Calculated results with some random noise added

* SiGe, ordered as zinc blende (the real alloy is random), As substituting for Si and P at a site normally held by Ge side by side: approximate HSE06 (remark: As_Si–P_Ge can rearrange into a lower defect) complex binding energy for total charge +1 -0.18 eV
* bixbyite Y2O3, interstitial S atoms, q = -2: approximate r2SCAN (remark: In r2SCAN a form with the displaced host atom further from the guest, or the host further rearranged, lies up to 1.1 eV below the lowest compact form) rate-limiting migration barrier (in all three dimensions) 1.38 eV
* monoclinic HfO2 (space group P21/c), nearest-neighbor pair of a Ta_Hf substitution and Sc on the Hf site: approximate HSE06 fixed-charge binding energy (q = 0) 0.66 eV
* β-Ga2O3, nearest-neighbor pair of magnesium in place of one gallium atom and substitutional magnesium on the gallium sublattice: approximate HSE06 location of ε(0/-1) above the valence band edge 1.33 eV
* GaAs (space group F-43m), migration of interstitial Sn, zinc-blende, charge 0: approximate HSE06 (remark: The lowest form's or the saddle's largest moves, in the smaller cell and then in HSE06, add up to over 0.8 Å, so HSE06's value is less sure) activation energy for migration (in all three dimensions) 0.89 eV
* monoclinic ZrO2, complex of a hydrogen atom at an interstitial site and a hydrogen interstitial: approximate HSE06 transition level for +2/0 relative to the VBM 3.12 eV
* 3C-SiC (space group F-43m), B on Si's site next to a vacancy of Si: approximate HSE06 (remark: B_Si–v_Si(0) can rearrange into a lower defect; B_Si–v_Si can rearrange into a lower defect) E(0/-1) − E_VBM 1.11 eV
* α-Al2O3, Ti_Al-Zr_Al complex: approximate HSE06 ε(+1/0) measured down from the conduction band edge 3 eV
* diamond, Be substituting for C next to P at a site normally held by C: approximate HSE06 complex binding energy with E_F at mid-gap 1.74 eV
* WS2 (space group P63/mmc), Cu migration by the interstitial mechanism, bulk 2H, charge +1: approximate r2SCAN migration barrier (within the (0 0 1) plane) 0.63 eV
* wurtzite ZnO, 1NN complex of Cu occupying one Zn site with substitutional Cl on the O site: approximate HSE06 transition level for +1/0 relative to the VBM 1.66 eV
* rutile SnO2 (space group P42/mnm), O vacancy paired with interstitial H: approximate HSE06 (remark: the atom fills the vacancy) binding energy (positive if they attract) (v_O(0) + H_i(+1) → v_O–H_i(+1)) 0.67 eV